Machine-learning estimates, not calculations

cubic scandium oxide, N on the O site paired with Cl at an interstitial site (N_O–Cl_i) by estimated HSE06 (remark: shallow levels aren't counted) => (4+/3+) charge transition level above the VBM 1.14 eV
α-alumina, La on the Al site paired with Te on the O site (La_Al–Te_O) by ML-HSE06 => binding energy (isolated defects minus complex) for La_Al^{0} + Te_O^{1+} -> (La_Al-Te_O)^{1+} 0.98 eV
HZO (HfZrO4) [Pc, monoclinic], Ag on the Hf site paired with La on the Zr site (Ag_Hf–La_Zr), an ordered alloy by surrogate HSE06 => binding energy (isolated defects minus complex) for Ag_Hf^{1-} + La_Zr^{1-} -> (Ag_Hf-La_Zr)^{2-} 0.45 eV
wurtzite AlN [P63mc], Fe on Al's site next to Hf on Al's site by ML-HSE06 => binding energy (isolated defects minus complex) for Fe_Al^{1-} + Hf_Al^{1-} -> (Fe_Al-Hf_Al)^{2-} 0.57 eV
aluminum arsenide (AlAs) [F-43m, cubic], O interstitial migration, zinc-blende, q = 0 by ML-estimated r2SCAN => migration barrier 2.06 eV
zircon-type hafnium silicate, Ge on the Si site paired with Ti on the Si site (Ge_Si–Ti_Si) by estimated HSE06 => binding energy (isolated defects minus complex) for Ge_Si^{0} + Ti_Si^{0} -> (Ge_Si-Ti_Si)^{0} 0 eV
cubic diamond (carbon), Zr–vacancy pair (Zr_C–Vac_C) by ML-predicted HSE06 (remark: shallow levels aren't counted) => (0/1-) charge transition level below the CBM 3.19 eV
baddeleyite-type hafnium oxide, Mn on the Hf site paired with N on the O site (Mn_Hf–N_O) by ML-estimated HSE06 => binding energy (isolated defects minus complex) for Mn_Hf^{0} + N_O^{2+} -> (Mn_Hf-N_O)^{2+} 1.79 eV
IGZO (InGaZnO4) [P2/m, monoclinic], Se on the O site paired with Y on the In site (Se_O–Y_In), an ordered alloy by ML-HSE06 (remark: shallow levels aren't counted) => (4+/2+) charge transition level above the VBM 0.27 eV
4H-silicon carbide [P63mc, hexagonal], N on the Si site paired with S on the C site (N_Si–S_C) by surrogate HSE06 => binding energy (isolated defects minus complex) for N_Si^{0} + S_C^{1+} -> (N_Si-S_C)^{1+} 3.08 eV
hexagonal boron nitride, Ti on the B site paired with Co at an interstitial site (Ti_B–Co_i) by ML-estimated HSE06 (remark: shallow levels aren't counted) => (1+/0) charge transition level above the VBM 3.2 eV
α-quartz germanium dioxide [P3121, trigonal], C on the Ge site paired with Lu on the Ge site (C_Ge–Lu_Ge) by surrogate HSE06 => binding energy (isolated defects minus complex) for neutral defects 1.32 eV
CaF2 [Fm-3m], As on F's site next to Mg on Ca's site by ML-estimated HSE06 => binding energy (isolated defects minus complex) for As_F^{2+} + Mg_Ca^{0} -> (As_F-Mg_Ca)^{2+} 1.18 eV
diamond cubic silicon, substitutional Pt impurity paired with Cl at an interstitial site (Pt_Si–Cl_i) by ML-HSE06 (remark: shallow levels aren't counted) => (1+/0) charge transition level above the VBM 0.58 eV
wurtzite GaN [P63mc], interstitial Be next to interstitial Na by ML-HSE06 (remark: shallow levels aren't counted) => (3+/1+) charge transition level above the VBM 2.89 eV
germanium-I, H at an interstitial site paired with Mn at an interstitial site (H_i–Mn_i) by ML-estimated HSE06 => binding energy (isolated defects minus complex) for H_i^{1-} + Mn_i^{1+} -> (H_i-Mn_i)^{0} 1.63 eV
SnO2 [P42/mnm], Mn migration by the vacancy mechanism, rutile, on Sn's site, paired with a vacancy of Sn, charge -1 by estimated r2SCAN => migration barrier 3.17 eV
rhombohedral lanthanum aluminate [R-3c, rhombohedral], Ga on the La site paired with a La vacancy defect (Ga_La–Vac_La) by ML-predicted HSE06 => binding energy (isolated defects minus complex) for Ga_La^{0} + Vac_La^{1-} -> (Ga_La-Vac_La)^{1-} 0.68 eV
disilicon dinitride oxide (Si2N2O) [Cmc21, orthorhombic], As on the Si site paired with Cr at an interstitial site (As_Si–Cr_i) by ML-predicted HSE06 => binding energy (isolated defects minus complex) for As_Si^{1-} + Cr_i^{1+} -> (As_Si-Cr_i)^{0} 2.03 eV
baddeleyite (zirconia), Cu on the Zr site paired with Mn at an interstitial site (Cu_Zr–Mn_i) by ML-HSE06 => binding energy (isolated defects minus complex) for neutral defects 5.78 eV
zinc blende gallium arsenide [F-43m, cubic], Te on the As site paired with Na at an interstitial site (Te_As–Na_i) by estimated HSE06 => binding energy (isolated defects minus complex) for Te_As^{1+} + Na_i^{1+} + 2 e⁻ -> (Te_As-Na_i)^{0} -0.14 eV
c-indium oxide, Zr on the In site paired with Fe at an interstitial site (Zr_In–Fe_i) by ML-predicted HSE06 => binding energy (isolated defects minus complex) for neutral defects 0.02 eV
hexagonal La2O3 [P-3m1], C on La's site next to N on O's site by estimated HSE06 => binding energy (isolated defects minus complex) for neutral defects 3.61 eV
α-tin monoxide, In on the Sn site paired with Na on the Sn site (In_Sn–Na_Sn) by ML-estimated HSE06 => binding energy (isolated defects minus complex) for In_Sn^{1-} + Na_Sn^{1-} -> (In_Sn-Na_Sn)^{2-} -0.25 eV